Approximate values from a learned model for possibly hypothetical materials

We ran ML-DFT-r2SCAN on Ba2NiGa (Amm2) (remark: without LO-TO splitting) and found that its top zone-centre optical mode is 202 cm-1. When Na2GeO3 (P2_1/c) is calculated with ML-DFT-r2SCAN (remark: without LO-TO splitting), the top zone-centre optical mode is 836 cm-1. When Sn4Al7CrO16 (Pm) is calculated with ML-r²SCAN+U (remark: without LO-TO splitting), the top zone-centre optical mode is 890 cm-1. When In4GaBi9O21 (R-3) is calculated with ML-r²SCAN+U (remark: without LO-TO splitting), the top zone-centre optical mode is 647 cm-1. We ran ML-r²SCAN+U on TlTiVO5 (P212121) (remark: without LO-TO splitting) and found that its top zone-centre optical mode is 985 cm-1. When Fe2Zr3O8 (P6_3mc) is calculated with ML-DFT-r2SCAN (remark: without LO-TO splitting), the top zone-centre optical mode is 694 cm-1. When Gd2VTe2PSe2O16 (P1) is calculated with ML-r²SCANh (remark: without LO-TO splitting), the top zone-centre optical mode is 1085 cm-1. We ran ML-r²SCAN+U on CsMoP2O7 (C2) (remark: without LO-TO splitting) and found that its top zone-centre optical mode is 1185 cm-1. We ran ML-DFT-r2SCAN on K3YO3 (I-43m) (remark: without LO-TO splitting) and found that its top zone-centre optical mode is 552 cm-1. We ran ML-DFT-r2SCAN on Ga39FeB2Mo2Ir6 (P21) (remark: without LO-TO splitting) and found that its top zone-centre optical mode is 440 cm-1. When Ho2CH4 (P4_2/mnm) is calculated with ML-DFT-r2SCAN (remark: without LO-TO splitting), the top zone-centre optical mode is 1979 cm-1. We ran ML-DFT-r2SCAN on Sr4Bi2O9 (P-1) (remark: without LO-TO splitting) and found that its top zone-centre optical mode is 637 cm-1. When LuRuO4 (P21/c) is calculated with ML-DFT-r2SCAN (remark: without LO-TO splitting), the top zone-centre optical mode is 758 cm-1. We ran ML-DFT-r2SCAN on C10H12CuN4O6 (P-1) (remark: without LO-TO splitting) and found that its top zone-centre optical mode is 3517 cm-1. When Mg2Al6CuSi4P13 (C2) is calculated with ML-HSEsol (remark: without LO-TO splitting), the top zone-centre optical mode is 507 cm-1. We ran ML-DFT-r2SCAN on MgV2O6 (C2/c) (remark: without LO-TO splitting) and found that its top zone-centre optical mode is 1010 cm-1. When Sc2SiO5 (C2/c) is calculated with ML-DFT-r2SCAN (remark: without LO-TO splitting), the top zone-centre optical mode is 1011 cm-1. When CoFeOTe (P2_1/m) is calculated with ML-DFT-r2SCAN (remark: without LO-TO splitting), the top zone-centre optical mode is 521 cm-1. We ran ML-DFT-r2SCAN on SrCa2Pu2ZrSn3O15 (P-1) (remark: without LO-TO splitting) and found that its top zone-centre optical mode is 730 cm-1. We ran ML-HSEsol on AgAuBrCl (Cc) (remark: without LO-TO splitting) and found that its top zone-centre optical mode is 297 cm-1. When PbSnTeAs (R3m) is calculated with ML-HSE06+D3 (remark: without LO-TO splitting), the top zone-centre optical mode is 162 cm-1. When Ge2O3 (P2_1/c) is calculated with ML-r²SCAN+U (remark: without LO-TO splitting), the top zone-centre optical mode is 835 cm-1. When Ba4FeTaO8 (Cmmm) is calculated with ML-r²SCAN+U (remark: without LO-TO splitting), the top zone-centre optical mode is 758 cm-1. When Cu3TaSe2S2 (P3) is calculated with ML-DFT-r2SCAN (remark: without LO-TO splitting), the top zone-centre optical mode is 416 cm-1.